Properties predicted by machine learning for materials that may not exist

Within ML-r²SCAN, Y2TeO6(116) surface (space group I41/acd) (from the bulk band edges) is found to have an IP of 7.05 eV.

Within ML-HSE06, LiSrAs(10-10) surface (space group P63/mmc) (from the bulk band edges) is found to have an IP of 3.17 eV.

A (001)-oriented surface of CsBa2Ta2O6(BO3) (space group P-421m) (from the bulk band edges) was studied in ML-HSE06, where its IP equals 4.34 eV.

GdB2O4F(100) surface (space group P21/c) (from the bulk band edges) was studied in ML-HSE06, where its IP equals 8.41 eV.

AgV2F12(-241) surface (space group P-1) (from the bulk band edges) was studied in ML-HSE06, where its IP equals 10.76 eV.

VI2(10-13) surface (space group P-3m1) (from the bulk band edges) was studied in ML-r2SCAN+U+rVV10, where its IP equals 5.88 eV.

CuMg2BS4(010) surface (space group Cc) (from the bulk band edges) was studied in ML-HSE06, where its IP equals 5.95 eV.

Within ML-HSE06, cubic spinel Zn2SiO4(111) surface (from the bulk band edges) is found to have an IP of 6.00 eV.

Within ML-r²SCAN, TiGe2N4(110) surface (space group I-42d) (from the bulk band edges) is found to have an IP of 6.43 eV.

Within ML-r2SCAN+U, Mg2MoO5(201) surface (space group C2/m) (from the bulk band edges) is found to have an IP of 7.53 eV.

Within ML-r²SCAN, MnO(100) surface (space group P41212) (from the bulk band edges) is found to have an IP of 4.25 eV.

Within ML-r²SCAN, Ca3(CO3)Cl4(210) surface (space group Pnma) (from the bulk band edges) is found to have an IP of 7.34 eV.